Machine-learning estimates, not calculations

cubic barium zirconate (110) on a rhombohedral Ba2BiSbO6(11-20) substrate; surrogate r2SCAN+rVV10; W_sep: 2.4 J/m²
Im-3m Cs(110) on P63/mmc AgCoO2(10-10); surrogate r2SCAN+rVV10 (remark: this method failed a lab check: work of separation); W_sep: 0.9 J/m²
cubic actinium dihydride (111) on a trigonal bismuth phosphate (0001) substrate; surrogate r2SCAN+rVV10 (remark: this method failed a lab check: work of separation); W_sep: 1.8 J/m²
calcium(001)/Mo-terminated molybdenum diboride (0001) stack; surrogate r2SCAN+rVV10 (remark: this method has passed no lab check, and failed one on pairs that react); W_sep: 2.1 J/m²
orthorhombic Y3TaO7(010) on an orthorhombic calcium titanate (010) substrate; surrogate r2SCAN+rVV10; W_sep: 1.3 J/m²
cubic strontium fluoride (110) on an orthorhombic LiC(101) substrate; surrogate r2SCAN+rVV10; W_sep: 0.6 J/m²
I4/mmm Mn2Au(110) on P4mm BaTiO3(210); surrogate r2SCAN+rVV10 (remark: this method failed a lab check: work of separation); W_sep: 1.5 J/m²
cubic boron phosphide (110) on a cubic rubidium sulfide (110) substrate; surrogate r2SCAN+rVV10; W_sep: 0.7 J/m²